# ML estimates (not simulated directly)

ML-r2SCAN gives the (11-20) surface of Zn3ScAlSe6 (zinc scandium aluminum selenide) (R3) (from the bulk band edges) an electron affinity of 3.86 eV. ML-r2SCAN predicts that AsC$_2$ (010) (Pnna, no. 52) (from the bulk band edges) has an electron affinity of 3.74 eV. ML-r2SCAN gives Nb$_2$In$_5$P$_3$O$_{20}$ (001) (Cm, no. 8) (from the bulk band edges) an electron affinity of 3.91 eV. ML-HSE06 predicts that the (112) surface of TlPrCr2O8 (P4/nnc) (from the bulk band edges) (remark: 4f levels left out) has an electron affinity of 4.54 eV. ML-HSE06 gives the (105) surface of Ag3InLu2Te6 (I-4) (from the bulk band edges) an electron affinity of 4.00 eV. ML-HSE06 gives MgCoSe$_2$ (112) (P$\bar{4}$m2, no. 115) (from the bulk band edges) an electron affinity of 3.75 eV. ML-r2SCAN gives AgAuF$_4$ (103) (Immm, no. 71) (from the bulk band edges) an electron affinity of 5.88 eV. ML-r2SCAN gives RbNb(SbO$_4$)$_2$ (11$\bar{2}$) (C2/m, no. 12) (from the bulk band edges) an electron affinity of 4.74 eV.